Calculated results with some random noise added

monoclinic ZrO$_2$ (P2$_1$/c), complex formed by an oxygen interstitial and a silicon substitutional on zirconium by approximate HSE06 hybrid DFT (remark: the host may rearrange around Si_Zr–O_i(+2)) → binding energy of the complex for Fermi level at the host's own trapped hole's level (> 0 is attractive) 0.4 eV